Surrogate-model predictions

wurtzite GaN, P on N's site next to Si on N's site
functional: surrogate HSE06
binding energy (Fermi level at mid-gap): 0.27 eV

α-quartz SiO2 in P3221, complex of a Mg atom occupying a Si site and a Na_i interstitial
functional: ML-predicted HSE06
binding energy evaluated at the conduction band's bottom: 0.59 eV

wurtzite AlN, substitutional Ba on the Al site next to one O atom in place of a host N atom
functional: estimated HSE06
binding energy of the +1 complex: 1.21 eV

MgO in Fm-3m, Hf on Mg's site next to interstitial Mn
functional: ML-estimated HSE06
reaction energy gain for Hf_Mg(+2) + Mn_i(0) → Hf_Mg–Mn_i(+2): 0.42 eV

4H-SiC, nearest-neighbour configuration of one K atom in an interstitial position and the P_C substitutional defect
functional: estimated HSE06
binding energy with pair and constituents neutral: -0.02 eV

Hf0.5Zr0.5O2 in hafnia's polar orthorhombic form, with Hf and Zr in alternate (001) planes, 1NN complex of the Hf_Zr substitutional defect with Lu on the Hf sublattice
functional: estimated HSE06
charge-conserving binding energy for Hf_Zr(0) + Lu_Hf(+1) → Hf_Zr–Lu_Hf(+1): 0.13 eV

m-ZrO2, Cu_i interstitial beside Ca on the Zr site
functional: estimated HSE06
binding energy (positive if they attract) (Fermi level at the host's own trapped hole's level): 0.05 eV

monoclinic HfO2 in P21/c, Y occupying one Hf site directly beside Be at a site normally held by Hf
functional: surrogate HSE06
pair binding energy (Be_Hf(+1) + Y_Hf(+1) → Be_Hf–Y_Hf(+2)): 1.32 eV

tetragonal SrTiO3, Mo on the Ti sublattice and substitutional N on the O site on neighbouring sites
functional: ML-HSE06
binding energy of the pair in charge state +7: -0.34 eV

α-Al2O3 in R-3c, F on O's site next to interstitial C
functional: ML-predicted HSE06
binding energy (positive if they attract) (F_O(+1) + C_i(0) → F_O–C_i(+1)): 0.47 eV

diamond cubic Si in Fd-3m, Ag_Si-Sn_Si complex
functional: estimated HSE06
binding energy, neutral complex from neutral partners: 0.29 eV

zinc-blende GaAs, Cu_Ga-Ti_Ga complex
functional: ML-HSE06
binding energy of the pair in charge state -2: 0.1 eV

h-BN, first-neighbour pair formed by substitutional Sr on the B site and the B_N substitutional defect
functional: ML-estimated HSE06
binding energy of the +3 complex: 4.45 eV

hafnon, HfSiO4, complex of In at a Si site and a N atom occupying an O site
functional: estimated HSE06
binding energy (positive if they attract) (In_Si(-1) + N_O(+5) → In_Si–N_O(+4)): 3.46 eV

zinc-blende InP in F-43m, extra K atom between lattice sites and Ga on the P sublattice side by side
functional: surrogate HSE06
stabilization energy of the pair in Ga_P(0) + K_i(+1) → Ga_P–K_i(+1): 0.3 eV

wurtzite ZnO, C_O-P_O complex
functional: estimated HSE06
association energy for C_O(+2) + P_O(+1) → C_O–P_O(+3): 2.3 eV

2H-MoS2 in P63/mmc, first-neighbour pair formed by substitutional Nb on the Mo site and one Sr atom in place of a host Mo atom
functional: surrogate HSE06
binding energy (attraction positive) for Nb_Mo(-1) + Sr_Mo(0) + h⁺ → Nb_Mo–Sr_Mo(0): 0.46 eV

quartz-type GeO2, S on O's site next to interstitial C
functional: ML-estimated HSE06
energy lowering upon pairing, S_O(+2) + C_i(+2) → S_O–C_i(+4): -1.37 eV

germanium, substitutional Te on the Ge site next to Ga at a site normally held by Ge
functional: ML-HSE06
energy released by the reaction Ga_Ge(-1) + Te_Ge(+2) → Ga_Ge–Te_Ge(+1): 0.83 eV

β-Ga2O3, Ga_i-O_i pair
functional: ML-HSE06
binding energy (positive if they attract) (Fermi level at the host's own trapped hole's level): -0.76 eV

bixbyite In2O3, Ge_In-Li_i complex
functional: surrogate HSE06
binding energy (positive if they attract) (Fermi level at the host's own trapped hole's level): -0.17 eV

β-Si3N4 in P63/m, single Zn atom replacing Si in the first coordination shell of the Ca_Si substitutional defect
functional: ML-HSE06
binding energy of the pair in charge state -3: -0.51 eV

InGaZnO4 in P2/m, vanadium in an interstitial position next to a Be-on-Ga substitution, long-range-ordered alloy
functional: ML-predicted DFT-HSE06
complex binding energy for Be_{Ga}^- + vanadium_{i}^2+ -> (Be_{Ga}-vanadium_{i})^+ (> 0 is attractive): 1.64 eV

CuAu-I ordered InGaAs2 in P-4m2, nearest-neighbor pair of Ti replacing an In atom and Nb replacing an In atom, an ordered alloy
functional: estimated HSE06
binding energy for E_F pinned at mid-gap: 0.06 eV